HfWO4 (P21) was studied in ML-HSE, where its predicted band gap equals 1.2 eV. Within ML-r²SCAN, the (0001) surface of Ba3TlN (P-3m1) is found to have a surface energy of 0.3 J/m2. Within ML-r²SCAN, CdS2 (Pa-3) is found to have a static dielectric constant of 13. Within ML-r²SCAN+rVV10, 2L-VTi2Te2 (remark: this method failed a lab check) is found to have a work of separation of 0.38 J/m².